{"formula": "Zn₄Se₃S", "sg": "P4̄3m, no. 215", "xc": "ML-r2SCANh", "electronic permittivity": 5.82}
{"formula": "B₃C₁₀N₃", "sg": "Cm, no. 8", "xc": "ML-r²SCAN", "electronic permittivity": 8.1}
{"formula": "AgBaP", "sg": "P6₃/mmc, no. 194", "xc": "ML-r2SCAN and r2SCAN+rVV10", "electronic permittivity": 10.9}
{"formula": "RbIn(SeO₄)₂", "sg": "C2/m, no. 12", "xc": "ML-r²SCAN", "electronic permittivity": 2.70}
{"formula": "Cs₂Mn₅O₁₃", "sg": "I4mm, no. 107", "xc": "ML-HSE06", "electronic permittivity": 4.85}
{"formula": "NiSn(PO₄)₂", "sg": "C2/c, no. 15", "xc": "ML-HSE06", "electronic permittivity": 2.97}
{"formula": "CeB₂O₄F", "sg": "P1̄, no. 2", "xc": "ML-r2SCAN+U and HSE06", "electronic permittivity": 2.90}
{"formula": "Sc₄B₆O₁₅", "sg": "P4, no. 75", "xc": "ML-HSE06", "electronic permittivity": 3.37}
{"formula": "Ba2Ag2S3", "sg": "C2/m", "xc": "ML-r²SCAN", "electronic permittivity by r2SCAN": 5.82}
{"formula": "FrYW₂O₈", "sg": "C2/m, no. 12", "xc": "ML-HSE06", "electronic permittivity": 3.61}
{"formula": "spinel Sc₂ZnS₄", "xc": "ML-HSE06", "electronic permittivity": 6.17}
{"formula": "Ba₃Zn₂Si₂B₈O₂₁", "sg": "P1̄, no. 2", "xc": "ML-r²SCAN", "electronic permittivity": 2.89}